Surrogate-model predictions

baddeleyite-type HfO2, Sn(Hf)–Re(Hf) complex; estimated HSE; binding energy (positive if they attract) (Re_Hf(+3) + Sn_Hf(0) → Re_Hf–Sn_Hf(+3)) 0.17 eV
2H-MoS2, Ti(Mo)–La(Mo) complex; ML-predicted HSE; binding energy (positive if they attract) (La_Mo(-1) + Ti_Mo(-2) → La_Mo–Ti_Mo(-3)) -0.74 eV
2H-WS2, W(i)–B(W) complex; ML-estimated HSE; binding energy (positive if they attract) (between neutral defects) 4.3 eV
indium gallium zinc oxide InGaZnO4 (space group P2/m, #10), Sc(Ga)–Ca(Ga) complex, ordered alloy; ML-predicted HSE; binding energy (positive if they attract) (Fermi level at the conduction band's bottom) 0.02 eV
Ge, Ge(i)–B(Ge) complex; estimated HSE; binding energy (positive if they attract) (B_Ge(-1) + Ge_i(0) → B_Ge–Ge_i(-1)) 0.63 eV
C (space group Fd-3m, #227), K(i)–Sn(C) complex; ML-predicted HSE; binding energy (positive if they attract) (Sn_C(0) + K_i(+1) + 2 e⁻ → Sn_C–K_i(-1)) 0.3 eV
A-type La2O3, F(O)–Ag(La) complex; ML-estimated HSE; binding energy (positive if they attract) (Ag_La(-1) + F_O(+1) → Ag_La–F_O(0)) 0.47 eV
diamond cubic Si (space group Fd-3m), Ga on Si's site next to interstitial Be; ML-predicted HSE; binding energy (positive if they attract) (Ga_Si(-1) + Be_i(+2) → Ga_Si–Be_i(+1)) 1.22 eV
h-BN (space group P6_3/mmc, #194), Li(i)–Li(B) complex; surrogate HSE; binding energy (positive if they attract) (Fermi level at mid-gap) 3.72 eV
gallium nitride GaN, Sn(Ga)–Na(Ga) complex; surrogate HSE; binding energy (positive if they attract) (Na_Ga(0) + Sn_Ga(+1) → Na_Ga–Sn_Ga(+1)) 0.26 eV
CuAu-I ordered InGaAs2 (space group P-4m2), O on As's site next to Zr on In's site, an ordered alloy; ML-HSE; binding energy (positive if they attract) (between neutral defects) 0.28 eV
indium phosphide InP, Cu(i)–Y(In) complex; ML-HSE; binding energy (positive if they attract) (Y_In(0) + Cu_i(+1) → Y_In–Cu_i(+1)) 0.11 eV
magnesium oxide MgO, Li(i)–Cu(Mg) complex; ML-HSE; binding energy (positive if they attract) (Cu_Mg(0) + Li_i(+1) → Cu_Mg–Li_i(+1)) 0.29 eV
hafnon (HfSiO4), Ta(Si)–S(O) complex; ML-estimated HSE; binding energy (positive if they attract) (S_O(+2) + Ta_Si(+1) → S_O–Ta_Si(+3)) -0.07 eV
zinc-blende SiC, Ge(Si)–B(C) complex; ML-estimated HSE; binding energy (positive if they attract) (B_C(0) + Ge_Si(0) → B_C–Ge_Si(0)) 0.2 eV
zinc oxide ZnO, K(i)–In(Zn) complex; ML-HSE; binding energy (positive if they attract) (In_Zn(+1) + K_i(+1) → In_Zn–K_i(+2)) -0.48 eV